# Approximate values from a learned model (not simulated directly)

ML-GW (G0W0 from r2SCAN) gives MgB2SnAs4 (I-42m) an estimated band gap of 1.14 eV.
ML-r2SCAN+U+rVV10 predicts that the (001) surface of MnGaTeO6 (P21212) has an ionization energy of 7.46 eV.